Machine-learning estimates, not calculations

With ML-estimated r²SCAN, we obtain for In migration by the vacancy mechanism in HfO2 [P21/c] (monoclinic, on Hf's site, paired with a vacancy of Hf, charge -5) a migration barrier of 2.32 eV.
With ML-estimated HSE06, we obtain for Cl on Si's site next to Mn on Si's site in 3C-SiC [F-43m] (remark: shallow levels aren't counted) a transition level ε(1+/0) measured from the VBM of 1.5 eV.
With ML-predicted HSE06, we obtain for interstitial F next to interstitial Ga in wurtzite GaN [P63mc] a binding energy (Fermi level in the middle of the gap, > 0 is attractive) of 2.25 eV.
Calculations on nickel hopping between interstitial positions in θ-alumina (charge state +1) with ML-estimated HSE06 yield a migration barrier of 0.13 eV.